Estimates, from a fitted model

Columns: ML-estimated lattice constant [ångströms]; ML-estimated enthalpy of formation [eV atom⁻¹]; ML-estimated Vickers hardness [GPa]; ML-estimated atomic volume [Å³]
Cs2KSbF6 (Fm-3m) is 9.52, -2.76, 1.30, 21.3
rhombohedral Li2Zn3 (R-3) is 8.37, -0.19, 2.74, 15.05
rhombohedral YLaO2 (R-3m) is 3.758, -3.16, 6.9, 17.98
cubic Ce4MgCo (F-43m) is 14.04, -0.17, 1.51, 27.3
tetragonal Ba3Zn3Sc4O12 (I4/mcm) is 6.135, -3.13, 7.8, 13.63
W0.04Pt0.96 (Fm-3m) is 5.014, 0.01, 1.06, 15.12
cubic Mg4Pd7P6 (Im-3m) is 8.27, -0.65, 4.95, 15.10
hexagonal LiBe4SbO7 (P6_3mc) is 5.675, -2.66, 9.8, 8.37
trigonal CsW3I7 (P-31c) is 11.06, -0.50, 1.07, 37.5
tetragonal La2NiIn8 (P4/mmm) is 4.629, -0.46, 1.59, 24.5
Ir0.9Sb0.84Se0.2S0.8 (P213) is 6.215, -0.57, 11.6, 18.43
YTe2 (Fd-3m) is 4.689, -1.33, 2.04, 28.9
Ba0.92Ni4Sb10.31Sn1.69 (Im-3) is 10.05, -0.31, 5.1, 23.6
cubic CoFe1.23Cr0.77O4 (Fd-3m) is 8.54, -1.82, 9.6, 10.39
Er5Zr3N16As12 (P-62m) is 7.41, -0.73, 7.3, 15.03
hexagonal TmGeAl (P6_3/mmc) is 4.300, -0.66, 3.84, 19.64
tetragonal Mg2AgGaTe4 (I-42m) is 6.34, -0.65, 1.70, 31.1
Lu1.94Bi0.06FeS4 (Fd-3m) is 11.58, -1.69, 3.52, 22.4
tetragonal Ho2Eu2BaS4F4 (I4/mmm) is 4.298, -3.30, 3.62, 19.80
tetragonal Ag1.96S0.95O0.05 (P4_32_12) is 7.93, -0.11, 0.404, 18.94
cubic Ti0.88Hf0.12H2 (Fm-3m) is 4.910, -0.48, 6.0, 7.54
tetragonal Gd2ZnPdO5 (I4/mcm) is 6.88, -2.64, 8.3, 12.49
cubic Dy3Co5O12 (Ia-3d) is 11.63, -2.36, 15.1, 10.81
tetragonal EuNF (P4/nmm) is 4.254, -2.58, 6.2, 14.32
Fe2.54Rh0.46As (I-4) is 7.63, -0.20, 5.9, 12.86
tetragonal Lu2CuGe2 (I4_1/amd) is 6.35, -0.75, 4.86, 19.04
cubic RbAlH6O2F6 (Pa-3) is 7.82, -2.20, 1.33, 10.62
tetragonal NiSbO2I (I4/mmm) is 4.313, -1.05, 2.98, 19.33
cubic Li9O3N (Pm-3m) is 4.692, -1.52, 4.70, 8.89
trigonal SrNdSeO6 (P312) is 5.196, -2.37, 4.60, 14.04
tetragonal Fe3P0.38S0.62 (I-4) is 9.24, -0.27, 6.2, 12.14
hexagonal Al5Tl3 (P6_3/mcm) is 5.042, 0.10, 1.12, 21.9